{"compound": "film of Pd4Se(100) on Sr2SnS4(100)", "method": "ML-r2SCAN+rVV10", "shortest interatomic distance across the interface [Å]": 2.28}
{"compound": "film of Zr5Al3C(10-10) on Si(100), fit 4", "method": "ML-r2SCAN+rVV10", "shortest interatomic distance across the interface [Å]": 2.38}
{"compound": "film of NiAl(110) on Rh2P(111)", "method": "ML-r2SCAN+rVV10", "shortest interatomic distance across the interface [Å]": 2.35}
{"compound": "Fm-3m Au(100) on I-4 ZnIn2Se4(001), fit 2", "method": "ML-r2SCAN+rVV10", "shortest interatomic distance across the interface [Å]": 2.55}